# A fitted model's guesses for real and hypothetical materials (not first-principles results)

ML-DFT-r2SCAN run on triclinic Y4La4Ca (space group #2), (1-10) surface plane finished: work function φ = 3.02 eV
ML-DFT-r2SCAN run on tetragonal Co4Fe3Si (space group #139), (114) surface plane finished: work function φ = 4.90 eV